Compound & Symmetry & Method & Remark & Result \\
\hline
amorphous Sc58Cu42 oxide & - & ML-r2SCAN & a learned potential made the glass & predicted gap with tail states 3.0 eV \\
interface between amorphous Ge2Al2O7 and 4H-SiC & - & ML-r2SCAN with hybrid band edges & a learned potential made the glass; this method failed a lab check & electron barrier 0.3 eV \\
I4/mmm Ba2ZnN2(001) on Pnma GeS(100) & - & ML-r2SCAN+rVV10 with HSE06 band edges & - & valence offset (film less substrate) 1.0 eV \\
Li8Hf7N12 & C2/m, monoclinic & ML-HSE06 & - & electronic permittivity 6.5 \\
pyrite-type PdSb2 & - & ML-r2SCAN & without LO-TO splitting & top optical phonon 188 cm-1 \\
amorphous SiO2/HfO2 with a mixed-oxide dipole layer (75% Yb, 25% Zr) & - & ML-r2SCAN & a learned potential made the glass; this method failed a lab check; the HfO2 is largely crystalline & threshold shift -0.20 V \\
SrMgF4 & Cmc21, orthorhombic & ML-r2SCAN & without LO-TO splitting & top optical phonon 538 cm-1 \\
Rh(111) on V-ended VB2(0001) (aluminium diboride structure) & - & ML-r2SCAN+rVV10 & this method failed a lab check & work of separation 6.2 J/m² \\